A fitted model's guesses for possibly hypothetical materials (not simulated directly)

When P31c Si3N4(10-10) on Fddd Ag2SO4(011) is calculated with ML-r2SCAN+rVV10 with HSE06 band edges, the valence-band edge of Si$_{3}$N$_{4}$ above that of Ag$_{2}$SO$_{4}$ is 0.65 eV.